# Properties predicted by machine learning

Crystal; Symmetry; Functional; Hole mass [m_e]
Bi(GeO3)F; P-62m; ML-r2SCAN; 2.01
Gd25O38; P1; ML-r2SCAN; 14.4